Estimated by a model fitted to DFT

1. TaP (001) [I4₁md] on La (0001) [P6₃/mmc]: ML-estimated r²SCAN+rVV10 interface separation energy 3.52 J/m²
2. Pm-3m Cu3Au(110) on Pmmn Cu3Sn(100): ML-estimated r²SCAN+rVV10 interface separation energy 2.47 J/m²
3. CrB (010) [Cmcm] on BeO (101̄0) [P6₃mc]: ML-estimated r²SCAN+rVV10 (remark: this method failed a lab check: work of separation) interface separation energy 1.31 J/m²
4. Pbcn W2C(010) on Pm-3m LuMg(110): ML-estimated r²SCAN+rVV10 interface separation energy 4.01 J/m²